- NiPSe2 [Pnma]: ML-r²SCAN+rVV10 enthalpy of formation -0.2 eV atom⁻¹
- P6/mmm LaZn5(10-10) on I4/m Ta4N5(001): ML-r²SCAN+rVV10 (remark: this method failed a lab check) W_sep 2.1 J/m2
- Ca2DyNbO6 [P21/c], Zr on Dy's site: ML-r²SCAN with HSE06 band edges (remark: further charges may be stable; 4f levels left out) ε(+/0) − Ev 4.5 eV
- monoclinic IrYCaGe2 [C2/m]: ML-r2SCAN incompressibility 86 GPa
- MgNiSn2 [Cmcm], (110) surface: ML-r2SCAN surface energy per unit area 0.7 J/m2
- rhombohedral AgScO2 [R-3m], (11-20) surface, from the bulk band edges: ML-r2SCAN E_vac − E_VBM 4.9 eV
- tetragonal Fe8AlMg3O16 [P-4m2]: ML-r2SCAN estimated band-gap energy 0.0 eV
- a-Si40C35N25 (2.251 g/cm3): ML-r²SCAN+rVV10 (remark: a learned potential made the glass) E_form -0.1 eV atom⁻¹
- monolayer GaTe on ZrN(100): ML-r²SCAN+rVV10 unrelaxed work of separation W_sep 1.0 J/m2
- hexagonal SnPdSr [P6_3/mmc], (10-13) surface: ML-r2SCAN E_vac − EF 3.2 eV
- monoclinic Se2Br [C2/m]: ML-r²SCAN+rVV10 modulus of rigidity 9 GPa
- orthorhombic PdZr4N2 [Cmcm]: ML-r2SCAN modulus of rigidity 96 GPa